Estimates, from a fitted model

For each compound: ML-estimated static dielectric constant; ML-estimated Debye temperature [K]; ML-estimated band gap [eV]
EuBrTeO<sub>4</sub> = 9.6 256 2.8
LuTiO<sub>3</sub> = 15.2 435 1.4
SiSr<sub>4</sub>Br<sub>4</sub>O<sub>4</sub> (#14) = 8.4 257 5.4
Tb<sub>3</sub>Ta<sub>3</sub>Ge<sub>2</sub>Se<sub>4</sub>O<sub>24</sub> = 16.3 356 4.2
Sr<sub>1.92</sub>Nd<sub>0.04</sub>Dy<sub>0.04</sub>Mg<sub>0.9</sub>Mn<sub>0.1</sub>Si<sub>2</sub>O<sub>7</sub> = 8.2 503 5.0
Na<sub>5</sub>Ti<sub>2</sub>Ge<sub>2</sub>PS<sub>13</sub> = 11.2 262 2.1
Ba<sub>3</sub>LaSb<sub>3</sub>O<sub>12</sub> = 16.6 388 3.8
K<sub>3</sub>ScB<sub>2</sub>S<sub>6</sub> = 9.2 268 2.8
Rb<sub>7</sub>V<sub>2</sub>AgSn<sub>3</sub>O<sub>12</sub> = 9.3 260 2.0
Ti<sub>2</sub>V<sub>2</sub>CdNiO<sub>11</sub> = 15.5 468 2.0
K<sub>2</sub>(N<sub>3</sub>)I = 6.0 203 4.6
Cu<sub>0.54</sub>Ni<sub>0.46</sub>O = 10.8 438 1.7
Y6Ba3MgTa4O23 = 22.5 433 4.4
CuNiO<sub>2</sub> = 10.6 439 1.7
KTi₂As₃O₁₂ (R3̄c, no. 167) = 14.8 456 3.2
Cm Ca4NdAl3O10 = 13.0 552 6.2